Machine-learning estimates, not calculations

Compound	Symmetry	Case	Functional	Result
wurtzite zinc(II) oxide	P63mc	interstitial P diffusion, charge state +1	ML-predicted DFT-HSE06	migration barrier 1.29 eV
α-stannous oxide	P4/nmm	(Zn_Sn–Ti_Sn) defect complex	ML-DFT-HSE06	binding energy for Fermi energy at mid-gap (energy cost of separating the pair) 0.07 eV
zinc-blende indium(III) phosphide	F-43m	interstitial Be diffusion, charge state 0	ML-estimated DFT-r2SCAN	migration barrier 0.96 eV
diamond-cubic Ge	Fd-3m	Cu on Ge's site next to Te on Ge's site	surrogate DFT-HSE06	binding energy for Fermi energy at the valence band edge (energy cost of separating the pair) 1.2 eV
InGaZnO4 (IGZO)	P2/m	(Sc_Ga–Ag_In) defect complex, ordered alloy phase	ML-DFT-HSE06	binding energy for Fermi energy at the valence band edge (energy cost of separating the pair) 0.07 eV
2H-WSe2	P63/mmc	vacancy of W next to interstitial Li	ML-DFT-HSE06	binding energy for Vac_W^{2-} + Li_i^{+} → (Vac_W–Li_i)^{-} (energy cost of separating the pair) 1.18 eV
Cu2O	Pn-3m	Ca migration by the interstitial mechanism, cuprite, charge +2	estimated DFT-r2SCAN	migration barrier 0.32 eV
hexagonal lanthana	P-3m1	diffusion of O-site Cl via O vacancies, charge state +1	surrogate DFT-HSE06	migration barrier 2.76 eV